Machine-learning estimates for possibly hypothetical materials (not first-principles results).

[ML-r²SCAN+rVV10] NiTe₂ contact to monolayer α-In₂Se₃ (tetrahedral In down): Wad (unrelaxed) = 0.27 J m⁻²
[ML-r²SCAN+rVV10] monolayer h-BN on TaC(100): Wad (unrelaxed) = 0.42 J m⁻²